Machine-learning estimates for known or invented materials

Al₃LaSr (Cmcm) by ML-r2SCAN+rVV10 -> predicted energy gap 0.00 eV
In₃Cu₈Zr (R3m) by ML-r2SCAN -> formation enthalpy -0.11 eV per atom
Ca₆La₂₄Sn₂Ge₃Bi₂₃ (I4̄) by ML-r2SCAN+rVV10 -> predicted energy gap 0.00 eV
HgIn4P4S (R3m), La on Hg's site by ML-HSE06 (remark: further charges may be stable) -> transition level ε(+/0) measured from the VBM 1.16 eV
amorphous Hf₀.₇₇Al₀.₁₅Zr₀.₀₈O₀.₇₇N₀.₇₇ by ML-r2SCAN+rVV10 (remark: a learned potential made the glass) -> mass density 8.95 g/cc
InSc₆C₄ (Cmcm) by ML-r2SCAN -> bulk modulus B0 111 GPa
AuHf gate on a-SiO₂ by ML-r2SCAN (remark: a learned potential made the glass) -> unrelaxed work of separation 1.50 J/m²
amorphous Ge28S38Te34 by ML-r2SCAN (remark: a learned potential made the glass) -> zero-frequency dielectric constant 12.4
KₓAg₁₋ₓNbO₃ (x = 0.5)/LaScO₃ heterojunction, pseudomorphic on SrZrO₃(001) by an ML model of a dielectric-dependent hybrid+SOC (remark: this method failed a lab check) -> hole barrier from K₀.₅Ag₀.₅NbO₃ into LaScO₃ 0.52 eV
bcc calcium, Co at infinite dilution by ML-r2SCAN -> solution enthalpy referenced to the pure solute element 1.10 eV
AgGaTeS (P3m1), migration of the Ag interstitial, ion charge: 1, path: the easiest by ML-r2SCAN+rVV10 on a learned potential's paths -> activation barrier for hopping 0.05 eV
amorphous Ga₄Ge₆As₁₅Se₇₅ (at.%) by an ML model of a learned potential -> mass density 4.18 g/cc